# Approximate values from a learned model for known or invented materials (not first-principles results)

We ran ML-r²SCAN with HSE06's shift on amorphous Co–Hf–Te (16 at.% Co, 3 at.% Hf and 81 at.% Te) (remark: a learned potential made the glass; this method failed a lab check) and found that its predicted E$_{g}$ (Tauc) is 0.8 eV.
When amorphous Ge–As–Se–S (10 at.% Ge, 12 at.% As, 34 at.% Se and 44 at.% S) is calculated with ML-r²SCAN with HSE06's shift (remark: a learned potential made the glass; this method failed a lab check), the predicted E$_{g}$ (Tauc) is 2.0 eV.
We ran ML-r²SCAN with HSE06's shift on amorphous Nb90N10 oxide (remark: a learned potential made the glass; this method failed a lab check) and found that its predicted E$_{g}$ (Tauc) is 4.0 eV.
We ran ML-r²SCAN with HSE06's shift on amorphous GeInWSiO$_{x}$ (Ge:In:W:Si = 53:19:16:12) (remark: a learned potential made the glass; this method failed a lab check) and found that its predicted E$_{g}$ (Tauc) is 4.4 eV.
When amorphous BAlSiKO$_{x}$ (B:Al:Si:K = 33:33:22:12) is calculated with ML-r²SCAN with HSE06's shift (remark: a learned potential made the glass; this method failed a lab check), the predicted E$_{g}$ (Tauc) is 6.8 eV.
We ran ML-r²SCAN with HSE06's shift on amorphous aluminum phosphorus oxide (P/(Al+P) = 0.13) (remark: a learned potential made the glass; this method failed a lab check) and found that its predicted E$_{g}$ (Tauc) is 6.0 eV.
We ran ML-r²SCAN with HSE06's shift on amorphous La58Si28Hf11Ta3 oxide (remark: a learned potential made the glass; this method failed a lab check) and found that its predicted E$_{g}$ (Tauc) is 5.6 eV.
When amorphous Co52Hf27Si21 oxide is calculated with ML-r²SCAN with HSE06's shift (remark: a learned potential made the glass; this method failed a lab check), the predicted E$_{g}$ (Tauc) is 4.3 eV.
When amorphous Sb81B10Hf9 oxide is calculated with ML-r²SCAN with HSE06's shift (remark: a learned potential made the glass; this method failed a lab check), the predicted E$_{g}$ (Tauc) is 3.2 eV.
We ran ML-r²SCAN with HSE06's shift on amorphous In-Ca-O-N (cation ratio In:Ca = 92:8, N/(N+O) = 0.44) (remark: a learned potential made the glass; this method failed a lab check) and found that its predicted E$_{g}$ (Tauc) is 1.6 eV.
When amorphous YZnO$_{x}$ (Y:Zn = 65:35) is calculated with ML-r²SCAN with HSE06's shift (remark: a learned potential made the glass; this method failed a lab check), the predicted E$_{g}$ (Tauc) is 4.1 eV.
We ran ML-r²SCAN with HSE06's shift on amorphous ZrHfLaSiO$_{x}$ (Zr:Hf:La:Si = 59:24:12:5) (remark: a learned potential made the glass; this method failed a lab check) and found that its predicted E$_{g}$ (Tauc) is 5.2 eV.